Machine-learning estimates, not calculations

Within estimated HSE06, a complex of substitutional C on the F sublattice and a Ge atom occupying a Ca site in α-CaF2 is found to have a binding energy for C_F(-2) + Ge_Ca(-2) → C_F–Ge_Ca(-4) of 0.44 eV.

A complex of Fe at an Al site and a Fe atom occupying an Al site in wurtzite AlN (space group P63mc) was studied in ML-predicted HSE06, where its fixed-charge binding energy for Fe_Al(-1) + Fe_Al(0) → Fe_Al–Fe_Al(-1) equals 0.28 eV.

Within ML-predicted HSE06, a nearest-neighbor pair of a Li atom at an interstitial site and substitutional Mg on the Zr sublattice in monoclinic ZrO2 (space group P21/c) is found to have a pair binding energy for a Fermi level at mid-gap of 1.08 eV.

A complex of N on the O site and substitutional Na on the Zr sublattice in HfZrO4 (space group Pc) (an ordered alloy) was studied in surrogate HSE06, where its binding energy of the pair in charge state 0 equals 2.55 eV.

Within ML-HSE06, interstitial Cu next to interstitial O in alpha-quartz SiO2 (space group P3221) is found to have a reaction energy gain for Cu_i(-1) + O_i(-2) → Cu_i–O_i(-3) of -0.59 eV.

Within estimated HSE06, the Ta_Hf substitutional defect as a nearest neighbour of a single Ti atom replacing Hf in monoclinic HfO2 (space group P21/c) is found to have a charge-neutral pair binding energy of 1.16 eV.

The Cu_i-F_i pair in wurtzite ZnO was studied in ML-predicted HSE06, where its Fermi-level-dependent binding energy at the conduction band's bottom equals 0.83 eV.

Within ML-estimated HSE06, F on C's site next to Ga on C's site in 4H-SiC (space group P63mc) (remark: shallow levels aren't counted) is found to have a depth of the +1/0 level below the CBM of 1.76 eV.

Se replacing an O atom paired with the O vacancy in hexagonal La2O3 was studied in ML-HSE06, where its binding energy of the complex formed via Se_O(+6) + v_O(+2) → Se_O–v_O(+8) equals -1.04 eV.

Within ML-estimated r2SCAN, N migration by the vacancy mechanism in CdTe (space group F-43m) (zinc-blende, on Te's site, paired with a vacancy of Te, charge +1) is found to have a migration barrier of 1.51 eV.

Within ML-predicted HSE06, the Nb_Ga substitutional defect next to Be substituting for Ga in monoclinic Ga2O3 is found to have a defect-pair binding energy for Be_Ga(-1) + Nb_Ga(0) → Be_Ga–Nb_Ga(-1) of 0.15 eV.

La on Sc's site next to N on O's site in bixbyite Sc2O3 was studied in ML-HSE06 (remark: shallow levels aren't counted), where its +5/+4 thermodynamic level (from VBM) equals 0.17 eV.

Within surrogate HSE06, the S_N-Be_i complex in wurtzite GaN (space group P63mc) is found to have a binding energy of the +3 complex of -1.13 eV.

Within estimated HSE06, a W atom occupying a Ga site beside Be at a Ga site in zinc-blende GaAs is found to have a fixed-charge binding energy for Be_Ga(-1) + W_Ga(+1) → Be_Ga–W_Ga(0) of 0.3 eV.

Within surrogate HSE06, K on the Be sublattice as a nearest neighbour of substitutional Re on the Be site in wurtzite BeO (remark: shallow levels aren't counted) is found to have an energy of the -3/-4 transition below the conduction band bottom of 0.33 eV.

Within ML-predicted HSE06, a nearest-neighbor pair of hydrogen at a carbon site and germanium in place of one carbon atom in C (space group Fd-3m) is found to have an equilibrium binding energy at mid-gap of 2.97 eV.